Approximate values from a learned model for possibly hypothetical materials (not first-principles results)

ML-r²SCAN predicts that a stack with Mo oxide between amorphous SiO2 and amorphous HfO2 (remark: a learned potential made the glass; this method failed a lab check; the HfO2 is largely crystalline) has a Vth shift of -0.245 V.